These calculated values have been blurred a little, so none is exact.

Applied to a pair made of Ca replacing Hf and F replacing O (Ca_{Hf}–F_{O}) in monoclinic hafnium dioxide (P21/c) (remark: at or just beyond a band edge in HSE06), approximate HSE06 gives the transition level above valence band (-1/-2) as 5.45 eV.
Within the approximate HSE06 approximation, the transition level above valence band (-1/-2) for a pair made of B replacing C and Be replacing Si (B_{C}–Be_{Si}) in 4H-silicon carbide (remark: B_C–Be_Si can rearrange into a lower defect) takes the value 2.04 eV.
Approximate PBE0 transition level above valence band (+2/+1) for a pair made of C replacing B and S replacing N (C_{B}–S_{N}) in c-boron nitride (remark: C_B–S_N can rearrange into a lower defect): about 4.79 eV.
[approximate HSE06] The transition level above valence band (-1/-3) for a pair made of Ge replacing Al and an O self-interstitial (Ge_{Al}–O_{i}) in corundum (aluminium oxide) is about 6.82 eV.
Evaluating the transition level above valence band (+1/0) for a pair made of B at a substitutional site and Ge at a substitutional site (B_{C}–Ge_{C}) in carbon (C) (Fd-3m) with approximate HSE06 gives 0.4 eV.
Going by approximate r2SCAN, the transition level above valence band (+2/0) for a pair made of As replacing Si and P replacing Si (As_{Si}–P_{Si}) in alpha-quartz silicon dioxide (P3221) (remark: the host may rearrange around As_Si–P_Si(0)) should be about 2.07 eV.
System: a pair made of Ge replacing La and a La-site vacancy (Ge_{La}–V_{La}) in hexagonal lanthanum(III) oxide (remark: the host may rearrange around Ge_La–v_La(+1); the host may rearrange around Ge_La–v_La(0); Ge_La–v_La can rearrange into a lower defect); functional: approximate PBE0; transition level above valence band (+1/0): about 1.67 eV.
We consider a pair made of C replacing O and an interstitial H atom (C_{O}–H_{i}) in monoclinic hafnium dioxide (P21/c), for which the approximate HSE06 transition level above valence band (+1/-1) is 3.04 eV.
The transition level above valence band (+1/0) obtained with approximate PBE0 for a pair made of P replacing Si and a Si-site vacancy (P_{Si}–V_{Si}) in beta-silicon nitride (P63/m) (remark: the host may rearrange around P_Si–v_Si(+1); the host may rearrange around P_Si–v_Si(0); P_Si–v_Si can rearrange into a lower defect) is 0.90 eV.
In approximate HSE06, the transition level above valence band (+1/0) associated with In on Hf's site next to Sn on Hf's site in monoclinic HfO2 (P21/c) (remark: the host may rearrange around In_Hf–Sn_Hf(+1)) is about 0.72 eV.
The approximate HSE06 value of the transition level above valence band (+2/+1) for a pair made of Ga replacing Hf and an O-site vacancy (Ga_{Hf}–V_{O}) in ordered Hf0.5Zr0.5O2 (Pc, an ordered alloy) is 0.3 eV.
Note on Ge on Y's site next to Hf on Y's site in cubic Y2O3 (Ia-3): transition level above valence band (+2/0) with approximate HSE06 is about 3.74 eV.
For Ta on Hf's site next to a vacancy of O in HfZrO4 (Pc, an ordered alloy), we find the approximate PBE0 transition level above valence band (+3/+1) to be 4.04 eV.
The table lists the approximate HSE06 transition level above valence band (+1/0) for Al on Zr's site next to Y on Hf's site in HfZrO4 (Pc, an ordered alloy) (remark: the host may rearrange around Al_Zr–Y_Hf(+1)) as about 0.29 eV.
System: a pair made of F replacing O and a Sn-site vacancy (F_{O}–V_{Sn}) in tetragonal rutile stannic oxide (remark: the host may rearrange around F_O–v_Sn(+1); the host may rearrange around F_O–v_Sn(0); F_O–v_Sn can rearrange into a lower defect); functional: approximate PBE0; transition level above valence band (+1/0): 1.76 eV.
The transition level above valence band (+2/+1) for Sr on Hf's site next to Y on Hf's site in HfZrO4 (Pc, an ordered alloy) (remark: the host may rearrange around Sr_Hf–Y_Hf(+2); the host may rearrange around Sr_Hf–Y_Hf(+1)), according to approximate HSE06, is about 0.60 eV.
When a pair made of Mn replacing Ga and a N-site vacancy (Mn_{Ga}–V_{N}) in wurtzite gallium(III) nitride is treated with approximate r2SCAN, the transition level above valence band (+3/+2) is about 0.4 eV.
For a system consisting of a pair made of Al replacing Sn and In replacing Sn (Al_{Sn}–In_{Sn}) in cassiterite (stannic oxide), the approximate r2SCAN transition level above valence band (0/-1) is 0.2 eV.
